# Values estimated by a neural network for real and hypothetical materials (not simulated directly)

ML-HSE06+SOC run on Ge0.46875Si0.53125/Ge heterojunction, coherently strained to (001)-oriented GaAs (remark: this method failed a lab check) finished: hole barrier from the first layer into the second = -0.37 eV
ML-r2SCAN run on amorphous As53Al47 oxide (remark: a learned potential made the glass) finished: estimated gap with tail states = 3.58 eV
ML-r2SCAN with HSE06 band edges run on rhombohedral silver bismuth ditelluride (AgBiTe2) (space group R-3m), Te_Bi, at the allowed chemical potentials that minimize its formation energy (remark: further charges may be stable) finished: formation energy with Fermi level in mid gap = 0.80 eV
ML-r2SCAN+rVV10 run on CdHg3S4 (space group P-43m), Hg and Cd on each other's sites, charge: 0 finished: energy to exchange two nearby atoms = 0.02 eV
ML-r2SCAN+rVV10 run on tetragonal CaZnSe2 (space group P4/mmm), (110) slab finished: ionization potential = 4.85 eV
ML-r2SCAN with HSE06 band edges run on orthorhombic anhydrous calcium sulfate (CaSO4) (space group Cmcm), H_i, at the allowed chemical potentials that minimize its formation energy (remark: further charges may be stable) finished: formation energy with Fermi level in mid gap = 2.15 eV
ML-r2SCAN+rVV10 run on Au(001)–FeSi-structured CoSi(001) interface (remark: this method failed a lab check) finished: work of separation = 2.64 J/m²
ML-r2SCAN run on rhombohedral Ce3Y8Zn17Pd2 (space group R-3m) finished: formation energy = -0.43 eV/atom